About these data: all values are estimated by a machine-learned model of the named method and are neither calculated nor measured. Some random noise has been added.

Note on Y on Si's site next to interstitial O in diamond cubic Si (Fd-3m): binding energy (positive if they attract) (between neutral defects) with estimated HSE06 hybrid DFT is 1.3 eV.
Estimated HSE06 hybrid DFT binding energy Eb (neutral pair from neutral constituents, positive = bound) for the complex formed by an Ag-on-Si substitution and a Ge vacancy in zinc-blende Si₀.₅Ge₀.₅ (F-43m, No. 216, ordered alloy structure): 1.7 eV.
Evaluating the association energy for neutral defects (energy cost of separating the pair) for vanadium incorporated on the Si sublattice adjacent to Ru incorporated on the Si sublattice in zinc blende Si$_{0.5}$Ge$_{0.5}$ (F-43m, No. 216, ordered alloy phase) with estimated HSE06 hybrid DFT gives 1.2 eV.
Estimated HSE06 hybrid DFT predicts the overall binding energy for a vacancy whose nearest neighbours include one Zn and three Se in diamond cubic silicon (Fd$\bar{3}$m) (remark: all defects neutral) to be about 9.70 eV.
Based on estimated HSE06 hybrid DFT, the interstitial-to-cluster binding energy for O at an interstitial site added to a complex of one vacancy and one Sn on adjoining lattice sites in Ge (remark: all defects neutral) is estimated at 1.4 eV.
Within the estimated HSE06 hybrid DFT approximation, the binding energy Eb for neutral defects (positive means attraction) for a Ni–Mo defect pair (Ni_i–Mo_Si) in Si takes the value about 1.40 eV.
Using estimated HSE06 hybrid DFT, we find that the E_b (neutral defects, positive = bound) for the Nb-Zr pair (Nb_Si–Zr_Si) in zinc-blende Si0.5Ge0.5 (ordered arrangement of the alloy atoms) is 0.6 eV.
The estimated HSE06 hybrid DFT prediction for the pairing energy (neutral pair from neutral constituents, energy cost of separating the pair) of fluorine incorporated on the silicon sublattice complexed with a silicon vacancy defect in zinc blende Si0.5Ge0.5 (F-43m, modeled as an ordered alloy) is about 1.99 eV.
[estimated HSE06 hybrid DFT] The pair binding energy for neutral pair from neutral constituents (positive means attraction) for a complex of substitutional B and substitutional Ca in α-germanium is 0.7 eV.
The pair binding energy for neutral defects (isolated defects minus complex) for a lanthanum substitutional next to an antimony substitutional in Ge, according to estimated HSE06 hybrid DFT, is 1.7 eV.
The table lists the estimated HSE06 hybrid DFT interstitial-to-cluster binding energy for an extra Mo atom between lattice sites held at the vacancy-centred BV cluster in diamond cubic Si (Fd-3m) (remark: all defects neutral) as 4.1 eV.
